Output of a DFT surrogate for materials that may not exist (not first-principles results)

We ran ML-HSE06+SOC on an InAlP (56.25% In)/GaAsSb (6.25% Sb) heterostructure grown on GaAs(110) (remark: this method failed a lab check) and found that its band offset VBM(In0.5625Al0.4375P) − VBM(GaAs0.9375Sb0.0625) is -0.8 eV.

When P3H10SN3O7 (P-1) is calculated with ML-r2SCAN+rVV10, the predicted band gap Eg is 5.5 eV.

We ran ML-HSE06+SOC on ZnS0.3125Se0.6875/In0.5625Al0.3125Ga0.125P on Ge(110) (remark: this method failed a lab check) and found that its band offset CBM(In0.5625Al0.3125Ga0.125P) − CBM(ZnS0.3125Se0.6875) is 0.2 eV.

When a TaSi4(100) slab (Pnma) is calculated with ML-r²SCAN, the electron work function is 4.8 eV.

We ran ML-r²SCAN on Ir3CuAs2 (P-3m1) and found that its formation energy per atom is 0.0 eV atom⁻¹.

When Zn5SnO4(BO3)2 (P21/c) is calculated with ML-HSE06, the predicted band gap Eg is 3.8 eV.

We ran ML-r2SCAN+U on a LiCr2Mo2F15(101) slab (C2/c) and found that its IP is 6.8 eV.

When the Pb (110)/ML WSi2N4 junction is calculated with ML-r2SCAN+rVV10 with HSE06 band edges (remark: this method failed a lab check), the barrier height ΦBn is 0.6 eV.

We ran an ML model of the study of adsorption in HSE06 (starting from r2SCAN's structures) on a LaGa3(010) slab (Pmmn) and found that its E_ads of H2O (HSE06) is -0.6 eV.

We ran ML-r2SCAN+rVV10 on In7SnAt4Br9 (P2_1/c) and found that its rigidity modulus is 6 GPa.

We ran ML-r2SCAN+rVV10 on Mg3GeSb4(BF4)4F18 (R3) and found that its electron effective mass is 3 mₑ.

We ran ML-r2SCAN with HSE06 band edges on B on N's site in Ga3AlN4 (Cm) (in the growth that favours it most) (remark: further charges may be stable) and found that its ΔHf (EF = E_VBM + Eg/2) is 4.8 eV.

When C15H16AlN3O (P-1) is calculated with ML-r2SCAN+rVV10, the formation energy per atom is -0.1 eV atom⁻¹.

When C8H14MgN4O8 (P2_1/c) is calculated with ML-HSE06, the high-frequency dielectric constant ε∞ is 2.5.

We ran ML-r2SCAN+rVV10 with HSE06 band edges on Pt (111)/rhombohedral perovskite-structured LaAlO3 (10−14) and found that its barrier height ΦBn is 2.4 eV.

When Cd2B2O5 (Cm) is calculated with ML-DD-r2SCANH, the predicted band gap Eg is 5.0 eV.

We ran ML-r2SCAN on a learned potential's paths on O vacancy migration in Sr2CuPtO6 (P2_1/c) (path: the easiest) and found that its Em is 1.0 eV.

When a Sc3Ni6Ge2(110) slab (Im-3m) is calculated with ML-r²SCAN, the CO adsorption energy using the regularized-restored SCAN (r²SCAN) functional is -2.7 eV.

When As–Sb–Te glass (19 at.% As, 50 at.% Sb and 31 at.% Te) is calculated with ML-r2SCAN with HSE06's shift (remark: a learned potential made the glass; this method failed a lab check), the predicted optical gap E_opt from Tauc extrapolation is 0.4 eV.

When Y3Ag2Al3 (Cmcm) is calculated with ML-r²SCAN, the resistivity ρ at 300 K is 59 μΩ cm.

When the orthorhombic Bi2TeO6 (010)/orthorhombic LaScO3 (001) heterointerface is calculated with ML-r2SCAN+rVV10 with HSE06 band edges, the band offset VBM(Bi2TeO6) − VBM(LaScO3) is 0.1 eV.

We ran ML-r²SCAN on a BaOsO4(010) slab (Pbcn) and found that its IP is 4.2 eV.

When Hf2FePtSb2 (I-42d) is calculated with ML-r²SCAN, the rigidity modulus is 78 GPa.

When amorphous Bi47Fe31Co22 oxide is calculated with ML-r2SCAN with HSE06's shift (remark: a learned potential made the glass; this method failed a lab check), the predicted optical gap E_opt from Tauc extrapolation is 3.4 eV.

When LuMg2SbO6 (R-3) is calculated with ML-HSE06, the predicted band gap Eg is 5.4 eV.

We ran ML-r2SCANh on Ca4PCl5 (C2/m) and found that its high-frequency dielectric constant ε∞ is 3.3.

When ordered Ba0.5Sr1.5Mg2TeO6 (Pnma) is calculated with ML-r²SCAN, the electron effective mass is 1.0 mₑ.

We ran ML-RPBE on a Lu6Zr2Ti4N9(11-2) slab (C2) and found that its ΔE_CO* (RPBE) is -2.8 eV.

We ran ML-HSE06 on a Se-on-Ag antisite defect in BaHoAgSe3 (Cmcm) (remark: further charges may be stable; 4f levels left out) and found that its ε(+1/0) − Ev is 0.8 eV.

We ran ML-HSE06+SOC on an AlGaSb (75% Al)/AlGaSb (12.5% Al) heterostructure grown on GaSb(001) (remark: this method failed a lab check) and found that its band offset CBM(Al0.125Ga0.875Sb) − CBM(Al0.75Ga0.25Sb) is -0.4 eV.

We ran ML-r²SCAN on HfIr2Si2 (I4/mmm) and found that its resistivity ρ at 300 K is 22 μΩ cm.

We ran ML-r²SCAN on the (011) surface of Ca2SiO4 (Cccm) and found that its IP is 5.4 eV.